Estimates, from a fitted model

Eu0.4Lu0.6VO4 / ML-estimated band gap energy / 3.44 eV
CrSF (Pmmn) / ML-estimated band gap energy / 0.18 eV
Cs0.15Rb0.85I / ML-estimated band gap energy / 5.30 eV
In0.05BN0.95 (P63mc) / ML-estimated band gap energy / 5.31 eV
AuBa3BrS4 / ML-estimated band gap energy / 2.06 eV
Ba3Sn0.3Bi2.7Se8 / ML-estimated band gap energy / 0.72 eV
Pb0.75Ca0.25Te / ML-estimated band gap energy / 0.75 eV
Tl2TeSe3 / ML-estimated band gap energy / 1.23 eV